ML estimates for known or invented materials:

When a (0001) slab of AlP$_3$ in No. 166 is calculated with an ML model of the study of adsorption in HSE06 (starting from r2SCAN+rVV10's structures), the ΔE$_{ads}$(CH$_3$) at the HSE06 level is 0.22 eV.
We ran ML-RPBE on a (100) slab of Y$_4$Cu$_2$MoAs$_8$Au in No. 25 and found that its DFT (RPBE) adsorption energy for H* is -0.29 eV.
When a (210) slab of ScNiGa in No. 62 is calculated with ML-r2SCAN, the meta-GGA (r2SCAN) adsorption energy for *H is -0.87 eV.
When the (001) surface of Al2MoTl in P4/mmm is calculated with ML-r2SCAN, the meta-GGA (r2SCAN) adsorption energy for *N is -0.43 eV.
We ran ML-RPBE on a (001) slab of LaCa$_2$Sn in No. 51 and found that its DFT (RPBE) adsorption energy for N* is -1.55 eV.
When a (110) slab of CuZn in No. 123 is calculated with an ML model of the study of adsorption in HSE06 (starting from r2SCAN's structures), the adsorption energy E$_{ads}$ of F at the HSE06 level is -0.26 eV.
We ran an ML model of the study of adsorption in HSE06 (starting from r2SCAN's structures) on a (100) slab of Zr$_2$MoZn in No. 225 and found that its adsorption energy E$_{ads}$ of H at the HSE06 level is -0.97 eV.
We ran an ML model of the study of adsorption in HSE06 (starting from r2SCAN's structures) on a (01$\bar{1}$1) slab of BaMgCr$_2$O$_8$ in No. 164 and found that its adsorption energy E$_{ads}$ of Cl at the HSE06 level is 1.19 eV.
We ran ML-RPBE on a (011) slab of ThCo$_2$Tl in No. 51 and found that its DFT (RPBE) adsorption energy for S* is -2.32 eV.
When a (111) slab of Ir$_6$ZnGa$_5$ in No. 65 is calculated with an ML model of the study of adsorption in HSE06+D4 (starting from r2SCAN's structures), the H* adsorption energy ΔE$_{ads}$ (hybrid DFT, HSE06+D4) is -0.88 eV.
We ran ML-r2SCAN on the (110) surface of Fe11Ti5 in P4/mmm and found that its meta-GGA (r2SCAN) adsorption energy for *H is -0.97 eV.
We ran ML-RPBE on a (112) slab of SrLi$_2$Zn$_4$ in No. 128 and found that its DFT (RPBE) adsorption energy for H* is -0.16 eV.
We ran an ML model of the study of adsorption in HSE06+D4 (starting from r2SCAN's structures) on the (101) surface of Ba2Au2Sn in Immm and found that its H* adsorption energy ΔE$_{ads}$ (hybrid DFT, HSE06+D4) is -0.33 eV.
We ran ML-RPBE on a (001) slab of Fe$_{15}$IrPt$_{56}$ in No. 12 and found that its DFT (RPBE) adsorption energy for H* is -0.33 eV.
We ran ML-RPBE on a (100) slab of Sr$_2$WO$_4$S in No. 15 and found that its DFT-RPBE CH$_3$ adsorption energy is 1.37 eV.
We ran ML-RPBE on the (121) surface of ZrNi6Ga6 in Immm and found that its DFT (RPBE) adsorption energy for H* is -0.54 eV.
When a (10$\bar{1}$4) slab of GaCrO$_3$ in No. 161 is calculated with an ML model of the study of adsorption in HSE06+D4 (starting from r2SCAN's structures), the energy of adsorption of OH from the D4-corrected HSE06 hybrid functional is -0.09 eV.
When a (112) slab of SrPdAl$_3$ in No. 107 is calculated with ML-r2SCAN, the meta-GGA (r2SCAN) adsorption energy for *H is -0.51 eV.
When the (103) surface of LaCo2As2 in I4/mmm is calculated with ML-RPBE, the DFT (RPBE) adsorption energy for N* is 0.59 eV.
When the (101) surface of YMg6Zr in P4/mmm is calculated with ML-RPBE, the DFT (RPBE) adsorption energy for O* is -2.56 eV.
We ran an ML model of the study of adsorption in HSE06 (starting from r2SCAN's structures) on a (130) slab of Nb$_3$AlN in No. 63 and found that its adsorption energy E$_{ads}$ of H at the HSE06 level is -1.23 eV.
We ran ML-RPBE on a (11$\bar{2}$2) slab of Hf$_2$TaAlB$_8$ in No. 191 and found that its DFT (RPBE) adsorption energy for H* is -0.68 eV.
When the (411) surface of ZnZrNb2O8 in P2 is calculated with an ML model of the study of adsorption in HSE06 (starting from r2SCAN's structures), the ΔE$_{ads}$(CO) at the HSE06 level is -0.56 eV.
We ran ML-RPBE on the (40-1) surface of Pd3Cu7 in C2/m and found that its DFT (RPBE) adsorption energy for H* is -0.20 eV.
We ran ML-RPBE on a (110) slab of NiGe$_2$ in No. 140 and found that its DFT (RPBE) adsorption energy for H* is 0.09 eV.
When the (010) surface of K2Ag2SiS4 in Pnma is calculated with ML-RPBE, the DFT (RPBE) adsorption energy for H* is 1.44 eV.
We ran ML-r2SCAN on a (130) slab of Sr$_2$La$_2$O$_5$ in No. 63 and found that its energy of adsorption of OH (r²SCAN meta-GGA) is 0.54 eV.
When a (0001) slab of CoNi$_2$B$_6$ in No. 164 is calculated with ML-r2SCAN, the meta-GGA (r2SCAN) adsorption energy for *F is -0.51 eV.
We ran ML-r2SCAN on a (010) slab of LaPd$_2$Pt in No. 63 and found that its meta-GGA (r2SCAN) adsorption energy for *H is -0.67 eV.
We ran ML-RPBE on a (01$\bar{1}$8) slab of Hf$_2$ON in No. 166 and found that its DFT (RPBE) adsorption energy for C* is 1.54 eV.
We ran ML-r2SCAN on a (001) slab of Co$_2$Ta$_3$P$_3$ in No. 119 and found that its meta-GGA (r2SCAN) adsorption energy for *H is -0.64 eV.
When the (001) surface of Ba3AlSb3 in Cmce is calculated with an ML model of the study of adsorption in HSE06 (starting from r2SCAN+rVV10's structures), the adsorption energy E$_{ads}$ of S at the HSE06 level is -0.82 eV.